Estimated by a model fitted to DFT

Q: What does ML-estimated r²SCAN+rVV10 give for BaS3(101) on MgAl2Se4(0001)?
A: The W_sep is 0.26 J m-2.

Q: What does ML-estimated r²SCAN+rVV10 give for R-3m PtTe(0001) on Fm-3m LiF(100) (remark: this method failed a lab check: work of separation)?
A: The W_sep is 0.22 J m-2.

Task: estimate the ML-estimated r²SCAN+rVV10 result for Hf2S(10-10) on ZrPtGe(001).
Answer: W_sep 2.83 J m-2

Q: What does ML-estimated r²SCAN+rVV10 give for PdTe(10-10) on Ba2ZnSb2(010) (remark: this method failed a lab check: work of separation)?
A: The W_sep is 0.71 J m-2.